Estimates, from a fitted model

For each compound: ML-estimated lattice thermal conductivity [W m⁻¹ K⁻¹]; ML-estimated volume per atom [Å³]
ReTeSe | 10.1, 22.5
orthorhombic Ba$_{3}$AlSb$_{3}$ (Cmce) | 0.85, 38.0
Ca$_{2}$MgSb$_{2}$ | 1.65, 29.7
Rb2CdSiTe4 | 0.56, 35.5
MgIn$_{6}$Te$_{3}$Se$_{7}$ | 1.37, 30.8
YbPt2Bi2 | 1.61, 22.9
VCoSn | 10.5, 16.19
Ti2NiIr5 | 7.6, 13.94
Mg2AgGaSe4 | 1.73, 25.2
Zn$_{0.3}$Cd$_{2.7}$As$_{2}$ | 0.82, 24.6
Ba0.7225Mg0.1275RhSb | 2.04, 25.6
AgTiO2 | 9.5, 12.54
EuSr$_{2}$Bi$_{2}$ | 1.58, 38.3
wurtz-stannite CdAg$_{2}$SnS$_{4}$ | 0.74, 24.3
rhombohedral SiAsTe$_{3}$ (R$\bar{3}$) | 0.96, 29.5
TaMnS | 14.1, 14.86
Eu$_{0.864}$Ca$_{0.096}$Fe$_{4}$Sb$_{11.94}$ | 1.56, 22.6
OsPdSn6 | 1.43, 22.1
Rb$_{3}$In$_{2}$ | 0.51, 49.3
CaBe2Sb2 | 7.5, 21.7
CsHgBiSe3 | 0.350, 32.7